# Estimates from a network trained on simulations (not calculations)

We ran ML-r2SCAN on C4H10N4S2 [P21/c, no. 14] and found that its bandgap (r2SCAN, SOC not included) is 4.47 eV.